Surrogate-model predictions

ML-predicted HSE06 gives the Ga_Si–Nb_Hf center in tetragonal HfSiO4 (hafnium(IV) silicate) (space group I41/amd) (remark: shallow levels aren't counted) an ε(-/0) − Ev of 4.2 eV. ML-estimated HSE06 gives the Sn_Ga–C_i center in GaN (gallium mononitride) (remark: shallow levels aren't counted) an ε(-/0) − Ev of 3.2 eV. estimated HSE06 predicts that the Cu_Al–V_O center in α-aluminum(III) oxide (space group R-3c) (remark: shallow levels aren't counted) has an ε(2-/-) − Ev of 4.98 eV. surrogate HSE06 gives the Ca_In–Hf_In center in monoclinic InGaZnO4 (indium gallium zinc oxide) (space group P2/m) (ordered alloy structure) (remark: shallow levels aren't counted) an ε(0/+) − Ev of 0.16 eV.